orthorhombic ordered MgSe$_{0.8}$S$_{0.2}$ (Immm), Fe atom occupying a Mg lattice site (Fe$_{\mathrm{Mg}}$) by ML-r2SCAN with HSE06 band edges (remark: further charges may be stable) -> transition level above valence band (+1/0) 0.7 eV
rhombohedral GaNaO$_2$ (R$\bar{3}$m), Na-on-Ga antisite (Na$_{\mathrm{Ga}}$) by ML-DD-RSH-CAM (remark: further charges may be stable) -> transition level above valence band (+1/0) 1.5 eV
tetragonal Ba$_2$Ge$_3$Hf$_2$O$_{12}$ (I4$_1$/acd), Ge vacancy defect (Vac$_{\mathrm{Ge}}$) by ML-HSE06 (remark: further charges may be stable) -> transition level above valence band (+1/0) 1.8 eV
SrGa2O4 (P21/c), La on Sr's site by ML-HSE06 (remark: further charges may be stable) -> transition level above valence band (+1/0) 4.8 eV
monoclinic GaGe$_3$N$_5$ (P2$_1$), Ga self-interstitial (Ga$_{\mathrm{i}}$) by ML-HSE06 (remark: further charges may be stable) -> transition level above valence band (+1/0) 3.4 eV
LuMoN3 (C2/c), interstitial Mo by ML-r2SCAN with HSE06 band edges (remark: further charges may be stable) -> transition level above valence band (+1/0) 2.2 eV
trigonal CsH$_6$IrMn (P312), Ba atom occupying a Cs lattice site (Ba$_{\mathrm{Cs}}$) by ML-r2SCAN+rVV10 with HSE06 band edges (remark: further charges may be stable) -> transition level above valence band (+1/0) 3.2 eV
tetragonal S$_2$Zn (P4$_3$2$_1$2), S vacancy defect (Vac$_{\mathrm{S}}$) by ML-DD-RSH-CAM (remark: further charges may be stable) -> transition level above valence band (+1/0) 0.7 eV
tetragonal AlHf$_2$Pd$_2$Sb (I$\bar{4}$2d), Te atom occupying a Sb lattice site (Te$_{\mathrm{Sb}}$) by ML-HSE06 (remark: further charges may be stable) -> transition level above valence band (+1/0) 0.7 eV
hexagonal B$_3$Ca$_2$NO$_6$ (P$\bar{6}$2m), La atom occupying a Ca lattice site (La$_{\mathrm{Ca}}$) by ML-HSE06 (remark: further charges may be stable) -> transition level above valence band (+1/0) 3.7 eV
orthorhombic NaS$_3$Ta (Pnma), Fe atom occupying a Na lattice site (Fe$_{\mathrm{Na}}$) by ML-r2SCAN with HSE06 band edges (remark: further charges may be stable) -> transition level above valence band (+1/0) 1.3 eV
monoclinic GaGePSr$_2$ (P2$_1$/m), Cu atom occupying a P lattice site (Cu$_{\mathrm{P}}$) by ML-HSE06 (remark: further charges may be stable) -> transition level above valence band (+1/0) 0.2 eV
monoclinic Al$_2$Ca$_3$Sb$_4$ (C2/c), Sb vacancy defect (Vac$_{\mathrm{Sb}}$) by ML-r2SCAN with HSE06 band edges (remark: further charges may be stable) -> transition level above valence band (+1/0) 0.4 eV
rhombohedral B$_9$MgN (R$\bar{3}$m), O atom occupying a N lattice site (O$_{\mathrm{N}}$) by ML-r2SCAN with HSE06 band edges (remark: further charges may be stable) -> transition level above valence band (+1/0) 2.4 eV
Cd5Te3Se2 (I-4m2), Te vacancy by ML-HSE06 (remark: further charges may be stable) -> transition level above valence band (+1/0) 0.8 eV
FePS (P21/c), As on S's site by ML-r2SCAN with HSE06 band edges (remark: further charges may be stable) -> transition level above valence band (+1/0) 0.4 eV